Machine-learning estimates, not calculations

Q: What does ML-HSE06 give for a nearest-neighbor pair of interstitial hydrogen and interstitial carbon in antiferrodistortive SrTiO3?
A: The neutral complex dissociation energy is 0.76 eV.

Q: What does surrogate HSE06 give for Pt migration by the interstitial mechanism in MgO [Fm-3m] (rock-salt, charge 0)?
A: The kinetic barrier to long-range diffusion is 0.69 eV.

Task: estimate the ML-estimated HSE06 result for S on O's site next to Ti on Zr's site in baddeleyite (ZrO2).
Answer: reaction energy gain for S_O(0) + Ti_Zr(-2) → S_O–Ti_Zr(-2) 0.62 eV

Task: estimate the ML-HSE06 result for the B_Zn-Li_Zn pair in wurtzite ZnO [P63mc].
Answer: binding energy of the complex formed via B_Zn(+1) + Li_Zn(-1) → B_Zn–Li_Zn(0) 0.63 eV

Task: estimate the ML-estimated HSE06 result for the Si_Zn-V_Se complex in zinc-blende ZnSe.
Answer: binding energy for Si_Zn(+2) + v_Se(+2) → Si_Zn–v_Se(+4) -1.58 eV

Task: estimate the ML-estimated HSE06 result for a complex of the W-on-Hf substitution and Te substituting for O at nearest-neighbour separation in baddeleyite-type HfO2 (remark: shallow levels aren't counted).
Answer: ε(-2/-3) − E_V 5.35 eV

Q: What does estimated HSE06 give for the As_N-Cl_N complex in wurtzite AlN [P63mc] (remark: shallow levels aren't counted)?
A: The thermodynamic +2/0 level above the valence band is 4.66 eV.

Task: estimate the estimated HSE06 result for the nearest-neighbour pair of W on the Y sublattice and one B atom in place of a host Y atom in cubic Y2O3 [Ia-3].
Answer: fixed-charge binding energy (q = -1) 1.25 eV